The (11-1) surface of NiTeS4 (P21/c) was studied in an ML model of the study of adsorption in HSE06+D4 (starting from r²SCAN's structures), where its C adsorption energy (HSE06+D4) equals 4.1 eV.